Machine-learning estimates, not calculations

Task: estimate the ML-HSE06 result for phosphorus diffusing interstitially in hexagonal WS2 (P6_3/mmc, #194) (bulk 2H, 1- charge state).
Answer: migration barrier 1.04 eV

Task: estimate the surrogate r2SCAN result for platinum diffusing interstitially in AlN (1+ charge state).
Answer: migration barrier 1.13 eV